Surrogate-model predictions

Fm-3m PrH2(111)/Im-3m Nb(110) junction / ML-r²SCAN+rVV10 / interfacial work of separation: 2.35 J m-2
P6_3mc MgTe(10-10)/R-3c MgCO3(10-14) junction / ML-r²SCAN+rVV10 / interfacial work of separation: 0.59 J m-2
P4_2/mnm SnO2(101)/P-3m1 CaCd2Sb2(10-11) junction / ML-r²SCAN+rVV10 / interfacial work of separation: 1.09 J m-2
P4_2/mnm CoGa3(001)/P3m1 CuScS2(11-20) junction / ML-r²SCAN+rVV10 (remark: this method failed a lab check: work of separation) / interfacial work of separation: 1.68 J m-2
Pnma Pt3Ge2(100)/Fm-3m Pd(110) junction / ML-r²SCAN+rVV10 / interfacial work of separation: 3.65 J m-2
Fm-3m Cu(111) on Fm-3m ScB12(100) / ML-r²SCAN+rVV10 / interfacial work of separation: 2.93 J m-2
P63/mmc Lu(0001) on Pnma TiSi(110) / ML-r²SCAN+rVV10 / interfacial work of separation: 2.86 J m-2
C2/c Cu6Sn5(001) on I41/amd Sn(110) / ML-r²SCAN+rVV10 / interfacial work of separation: 1.51 J m-2
Pm-3m BaMoO3(100) on F-43m GaSb(100) / ML-r²SCAN+rVV10 (remark: this method failed a lab check: work of separation) / interfacial work of separation: 0.95 J m-2
Cmc2_1 BaMgF4(010)/I4/mmm Ba2ZnN2(110) junction / ML-r²SCAN+rVV10 / interfacial work of separation: 0.58 J m-2
Fm-3m Co(100)/P4/mmm NbRu(110) junction / ML-r²SCAN+rVV10 / interfacial work of separation: 4.82 J m-2
Cmcm BaPdS2(010)/Pmn2_1 AgCd2GaS4(110) junction / ML-r²SCAN+rVV10 / interfacial work of separation: 0.55 J m-2
interface between RuAl(110) and HfSi(111) (FeB structure) / ML-r²SCAN+rVV10 (remark: this method has passed no lab check, and failed one on pairs that react) / interfacial work of separation: 3.67 J m-2
P63/mmc Ti(0001) on Fd-3m ZrW2(110) / ML-r²SCAN+rVV10 / interfacial work of separation: 5.01 J m-2
Pnma ScAlO3(001)/F-43m InP(110) junction / ML-r²SCAN+rVV10 / interfacial work of separation: 0.71 J m-2
P63/mmc Zr(10-10) on R-3m SrNiF6(11-20) / ML-r²SCAN+rVV10 (remark: this method failed a lab check: work of separation) / interfacial work of separation: 6.22 J m-2
Fm-3m Pb(111)/R-3m RbYS2(10-14) junction / ML-r²SCAN+rVV10 (remark: this method failed a lab check: work of separation) / interfacial work of separation: 0.4 J m-2
Fm-3m Ag(100)/Pm-3m ThRh3(111) junction / ML-r²SCAN+rVV10 / interfacial work of separation: 2.56 J m-2
Ru(0001) on LiCl(001) (rock salt structure) / ML-r²SCAN+rVV10 (remark: this method failed a lab check: a work of adhesion's change between two substrates) / interfacial work of separation: 0.53 J m-2
Pm-3m CsAu(110)/P4/nmm LaOF(100) junction / ML-r²SCAN+rVV10 / interfacial work of separation: 0.88 J m-2
Pm-3m HoMg(100)/Fm-3m CaF2(110) junction / ML-r²SCAN+rVV10 (remark: this method failed a lab check: work of separation) / interfacial work of separation: 1.17 J m-2
Pnma TiSi(210)/I4_1/a ZrGeO4(001) junction / ML-r²SCAN+rVV10 (remark: this method failed a lab check: work of separation) / interfacial work of separation: 1.51 J m-2
C2/m Pt3Si(11-1)/P-62m Pt2Ge(11-21) junction / ML-r²SCAN+rVV10 / interfacial work of separation: 3.05 J m-2
C2/m CoGe(100)/I4/mmm Li2CN2(101) junction / ML-r²SCAN+rVV10 (remark: this method failed a lab check: work of separation) / interfacial work of separation: 0.67 J m-2